Throughout this document, values are a machine-learned model's estimates of what the named functional would produce, not calculations or measurements. Some random noise has been added.

Within the estimated HSE06 approximation, the complex binding energy (energy cost of separating the pair) for neutral pair from neutral constituents for Zn(Ge)–Sn(Ge) in diamond-cubic Ge (Fd-3m) takes the value about 0.3 eV.
In this work, the binding energy E_b (neutral defects, energy cost of separating the pair) for a Mg_Ge-W_i pair in zinc-blende Si0.5Ge0.5 (ordered alloy phase) at the estimated HSE06 level is 2.1 eV.
Property: total binding energy; system: the SnB3V cluster in diamond-cubic Ge (Fd-3m) (remark: all defects neutral); estimated HSE06 value: 1.0 eV.
Result for the Pd_i–Zr_Si center in zincblende SiGe (long-range-ordered alloy), estimated HSE06 level, E_bind (energy cost of separating the pair) for neutral pair from neutral constituents: 1.3 eV.
For the binding energy of the complex (neutral defects, positive = bound) of a silver interstitial defect adjacent to a titanium interstitial defect in silicon, estimated HSE06 yields 0.7 eV.
Q: What is the estimated HSE06 binding energy Eb for neutral defects (energy released on pairing) for a Ti_Ge-Mo_i pair in Ge? A: 1.9 eV.
